Machine-learning estimates, not calculations

As on interstitial sites carrying total charge +1 in GaN (wurtzite) was studied in ML-predicted HSE06, where its migration energy equals 1.21 eV.
Within ML-estimated r2SCAN, Re on the Si site paired with a Si vacancy, q = +2 in 4H-SiC is found to have a long-range migration barrier of 5.26 eV.
Within ML-predicted r2SCAN, Ti interstitial carrying total charge +4 in BeO (wurtzite) is found to have a diffusion barrier of 2.43 eV.
Within ML-HSE06, As interstitial in charge state -1 in Sc2O3 (bixbyite) is found to have a migration barrier of 1.22 eV.